Properties predicted by machine learning for possibly hypothetical materials (not simulated directly).

Calculations on tetragonal SrAgSn4 (I4/mcm, #140) with ML-r2SCAN yield a product of resistivity and electron mean free path along the most favourable axis of 16 ×10⁻¹⁶ Ω m².

With ML-r2SCAN+rVV10 and r2SCAN, we obtain for monoclinic K3SiTe3 (C2/m, #12) a ν of the strongest IR band of 359 cm^-1.